Please note that all values here are machine-learned estimates of the indicated method's results, not actual calculations or measurements. Some random noise has been added.

Modelling F on S's site next to interstitial Ru in 2H-MoS2 (P63/mmc) with surrogate hybrid DFT (HSE06), one finds that the binding energy of the complex (energy cost of separating the pair) for neutral defects is 0.34 eV.
System: a defect pair of a Co interstitial and a Zr interstitial (Co_i–Zr_i) in diamond cubic silicon (#227); functional: surrogate hybrid DFT (HSE06); binding energy (isolated defects minus complex) for neutral pair from neutral constituents: 1.5 eV.
With exchange and correlation described by surrogate hybrid DFT (HSE06), the E_b (positive means attraction) for neutral defects for Li on Zr's site next to interstitial Co in monoclinic ZrO2 (P21/c) is 6.1 eV.
With the surrogate DFT (r2SCAN) functional, the best-site segregation energy for interstitial Na at the ZrSi/Ge(110) interface (remark: an idealized interface) works out to -0.9 eV.
For the binding energy (neutral defects, isolated defects minus complex) for nitrogen replacing sulfur adjacent to silicon replacing sulfur (N_S–Si_S) in 2H-MoS₂ (P6₃/mmc), the surrogate hybrid DFT (HSE06) value is about 0.6 eV.
For the relaxed work of separation (cost per unit area of detaching the film, with the impurity on the more favourable face) for the Ca(111)-on-Al-terminated Ti2AlC(0001) interface carrying B at a dose of 7.2e14 cm^-2 (remark: this method has passed no lab check, and failed one on pairs that react), the surrogate r2SCAN+rVV10 value is 1.6 J m⁻².
Surrogate hybrid DFT (HSE06) | an Al substitutional on Zn complexed with a Zn vacancy in cubic zinc monosulfide | E_b (neutral pair from neutral constituents, energy released on pairing) | 3.79 eV
Our surrogate r2SCAN+rVV10 estimate of the work of separation (relaxed separated slabs minus the joined interface, per unit area, with the impurity on its preferred side) for the Cr(110)/baddeleyite-type ZrO2(111) stack with O impurities at 1.2e15 cm⁻² between the layers (remark: this method failed a lab check: a work of adhesion's change between two substrates) is 0.9 J m⁻².
